Formula & Space group & Functional & Remark & Top optical phonon [cm-1] \\
\hline
NiCdOBr2 & P21, monoclinic & ML-r²SCAN & without LO-TO splitting & 603 \\
LiAsO3 & R3c, rhombohedral & ML-r²SCAN & without LO-TO splitting & 821 \\
MnVF4 & Cmmm, orthorhombic & ML-r²SCAN+U & without LO-TO splitting & 486 \\
Bi4Cu3V2O14 & P1, triclinic & ML-r²SCAN & without LO-TO splitting & 900 \\
Hg3Mo2O9 & C2/c & ML-HSE06 & without LO-TO splitting & 964 \\
C21H23NO5S & P1 & ML-r²SCAN & without LO-TO splitting & 3177 \\
Sr2SePd & P-4m2, tetragonal & ML-r²SCAN & without LO-TO splitting & 144 \\
Rb2Na3InO4 & Pnnm, orthorhombic & ML-r²SCAN & without LO-TO splitting & 552 \\